# ML estimates for materials that may not exist (not calculations)

Within ML-r²SCAN+rVV10, BaCaAs2 (P-6m2) is found to have a C33 of 87 GPa.
V2TlP (P6_3/mmc) was studied in ML-r2SCAN, where its C33 equals 155 GPa.
Within ML-r2SCAN, HfRh6Si (P4/mmm) is found to have a C33 of 343 GPa.
Ta6Sc5 (P3_112) was studied in ML-r2SCAN, where its C33 equals 176 GPa.
La5ZrO5 (C2/m) was studied in ML-r²SCAN+rVV10, where its C33 equals 165 GPa.
ZnCo2TiO6 (P-1) was studied in ML-r²SCAN+U, where its C33 equals 240 GPa.
RbGaCl4 (rubidium tetrachlorogallate) (P2_12_12_1) was studied in ML-r²SCAN+rVV10, where its C33 equals 22 GPa.
Ti6V2ZnC4N3 (Pmmm) was studied in ML-r2SCAN, where its C33 equals 444 GPa.
Within ML-r2SCAN, Ti2Nb5Rh (Pbam) is found to have a C33 of 233 GPa.
Ge4As3Te (C2/m) was studied in ML-r²SCAN+rVV10, where its C33 equals 62 GPa.
Ca2YTaO6 (P2_1/c) was studied in ML-r2SCAN, where its C33 equals 271 GPa.
Within ML-r2SCAN, BaEu2PtO5 (P-4b2) is found to have a C33 of 223 GPa.
Y2Au17 (P6_3/mmc) was studied in ML-r2SCAN, where its C33 equals 168 GPa.
Within ML-r2SCAN, Hf2ZnIr (Cmcm) is found to have a C33 of 238 GPa.
V4InSiN2 (P-6m2) was studied in ML-r2SCAN, where its C33 equals 278 GPa.
Ca8Al6Cd8Ga5Fe5O40 (P1) was studied in ML-r²SCAN+U, where its C33 equals 209 GPa.
Within ML-r2SCAN, Sr2Hf2NbWO11 (P1) is found to have a C33 of 229 GPa.
Within ML-r²SCAN+rVV10 and r²SCAN, Tl3USn2S6 (C2/m) is found to have a C33 of 67 GPa.
Na2Sn(PO4)2 (P-3) was studied in ML-r2SCAN, where its C33 equals 90 GPa.
La2Mn3Cu9As7 (P-6) was studied in ML-r2SCAN, where its C33 equals 174 GPa.
Within ML-r²SCAN+rVV10, Y4AuTe2Se (P2/m) is found to have a C33 of 99 GPa.
Within ML-r2SCAN, VCd3Si3W (Pmm2) is found to have a C33 of 174 GPa.
Within ML-r²SCAN+rVV10, Cs4SrSi3Se9 (R3) is found to have a C33 of 34 GPa.
SrPd6Ge4 (P-6m2) was studied in ML-r2SCAN, where its C33 equals 182 GPa.